Estimates, from a fitted model

This thesis concerns CaGa3, which has an ML-estimated melting temperature of 963 K.
ML-estimated point of fusion [AsRu2] = 1400 K